Machine-learning estimates, not calculations

* TiSi$_{2}$(111) (Fddd) with a Pd(111) (Fm-3m) overlayer: ML-estimated r2SCAN+rVV10 work of separation 4.04 J/m²
* MgBr$_{2}$(0001) (P-3m1) with a GeO$_{2}$(100) (P4$_{2}$/mnm) overlayer: ML-estimated r2SCAN+rVV10 work of separation 0.16 J/m²
* AlB$_{2}$(10-12) (P6/mmm) with a Hf(10-10) (P6$_{3}$/mmc) overlayer: ML-estimated r2SCAN+rVV10 work of separation 4.36 J/m²
* Co$_{2}$Si(001) (Pnma) with a NbB(111) (Cmcm) overlayer: ML-estimated r2SCAN+rVV10 work of separation 4.45 J/m²
* SrZn$_{2}$As$_{2}$(0001) (P-3m1) with an Al$_{2}$O$_{3}$(0001) (R-3c) overlayer: ML-estimated r2SCAN+rVV10 work of separation 0.97 J/m²
* CuGaS$_{2}$(101) (I-42d) with a Zr(0001) (P6$_{3}$/mmc) overlayer: ML-estimated r2SCAN+rVV10 (remark: this method failed a lab check: work of separation) work of separation 2.61 J/m²
* VTc(110) (Pm-3m) with a TiTe$_{2}$(0001) (P-3m1) overlayer: ML-estimated r2SCAN+rVV10 work of separation 1.76 J/m²
* Ir(111)/Mo-terminated Mo$_{3}$Si(110): ML-estimated r2SCAN+rVV10 (remark: this method has passed no lab check, and failed one on pairs that react) work of separation 5.2 J/m²
* La(111)/ZrSi$_{2}$(001): ML-estimated r2SCAN+rVV10 (remark: this method has passed no lab check, and failed one on pairs that react) work of separation 2.5 J/m²
* CuI(110) (F-43m) with a CdSnP$_{2}$(101) (I-42d) overlayer: ML-estimated r2SCAN+rVV10 work of separation 0.6 J/m²
* LaRhO$_{3}$(001) (Pnma) with a CaZrO$_{3}$(100) (Pnma) overlayer: ML-estimated r2SCAN+rVV10 work of separation 3.03 J/m²
* Ir$_{3}$Si$_{4}$(100) (Pnma) with a SrRuO$_{3}$(010) (Pnma) overlayer: ML-estimated r2SCAN+rVV10 work of separation 3.86 J/m²
* CdSe(10-10) (P6$_{3}$mc) with a ThN(111) (Fm-3m) overlayer: ML-estimated r2SCAN+rVV10 (remark: this method failed a lab check: work of separation) work of separation 1.76 J/m²
* Pb(111)/SnO(001): ML-estimated r2SCAN+rVV10 (remark: this method failed a lab check: a work of adhesion's change between two substrates) work of separation 0.37 J/m²
* BaMg$_{2}$Bi$_{2}$(0001) (P-3m1) with a Sr$_{3}$V$_{2}$O$_{8}$(0001) (R-3m) overlayer: ML-estimated r2SCAN+rVV10 work of separation 0.77 J/m²
* Mg$_{3}$P$_{2}$(100) (Ia-3) with a ZrTe$_{3}$(001) (P2$_{1}$/m) overlayer: ML-estimated r2SCAN+rVV10 (remark: this method failed a lab check: work of separation) work of separation 0.39 J/m²
* La$_{2}$O$_{2}$S(01-11) (P-3m1) with a Ba$_{3}$In$_{2}$O$_{6}$(001) (I4/mmm) overlayer: ML-estimated r2SCAN+rVV10 work of separation 0.57 J/m²
* ScNiSb(110) (F-43m) with a SrGa$_{4}$(101) (I4/mmm) overlayer: ML-estimated r2SCAN+rVV10 (remark: this method failed a lab check: work of separation) work of separation 1.76 J/m²
* PbI$_{2}$(0001) (P6$_{3}$mc) with a RhTe(10-10) (P6$_{3}$/mmc) overlayer: ML-estimated r2SCAN+rVV10 (remark: this method failed a lab check: work of separation) work of separation 0.22 J/m²
* MgAu(111) (Pm-3m) with a HfSi$_{2}$(021) (Cmcm) overlayer: ML-estimated r2SCAN+rVV10 work of separation 1.99 J/m²
* CoGa$_{3}$(100) (P4$_{2}$/mnm) with a Pb(100) (Fm-3m) overlayer: ML-estimated r2SCAN+rVV10 work of separation 1.25 J/m²
* I4/mcm AgAuF4(110) on F-43m ScPtSb(110): ML-estimated r2SCAN+rVV10 work of separation 2.81 J/m²
* Pnma YF3(010) on Pmna PdP2O6(010): ML-estimated r2SCAN+rVV10 work of separation 0.3 J/m²
* Pbcn Mo2C(101) on P-31m InSiTe3(0001): ML-estimated r2SCAN+rVV10 (remark: this method failed a lab check: work of separation) work of separation 1.87 J/m²
* BaZrO$_{3}$(110) (Pm-3m) with an AlInAs$_{2}$(112) (P-4m2) [zincblende (110)] overlayer: ML-estimated r2SCAN+rVV10 work of separation 1.41 J/m²
* Ni(111)/B-terminated HfB$_{2}$(0001): ML-estimated r2SCAN+rVV10 (remark: this method has passed no lab check, and failed one on pairs that react) work of separation 5.24 J/m²
* SrO(100) (Fm-3m) with a Ta$_{5}$N$_{6}$(10-10) (P6$_{3}$/mcm) overlayer: ML-estimated r2SCAN+rVV10 (remark: this method failed a lab check: work of separation) work of separation 2.91 J/m²
* B$_{6}$P(01-12) (R-3m) with an YSi$_{2}$(10-11) (P6/mmm) overlayer: ML-estimated r2SCAN+rVV10 (remark: this method failed a lab check: work of separation) work of separation 2.23 J/m²
* Cs$_{2}$S$_{3}$(010) (Cmc2$_{1}$) with a ZnAs$_{2}$(100) (P2$_{1}$/c) overlayer: ML-estimated r2SCAN+rVV10 work of separation 0.45 J/m²
* Co$_{3}$O$_{4}$(111) (Fd-3m) with a NbPd$_{3}$(112) (I4/mmm) overlayer: ML-estimated r2SCAN+rVV10 (remark: this method failed a lab check: work of separation) work of separation 3.12 J/m²
* F-43m NiMnSb(100) on P213 PtAl(110): ML-estimated r2SCAN+rVV10 work of separation 3.22 J/m²
* Al(111)/TiSi(110): ML-estimated r2SCAN+rVV10 (remark: this method has passed no lab check, and failed one on pairs that react) work of separation 2.1 J/m²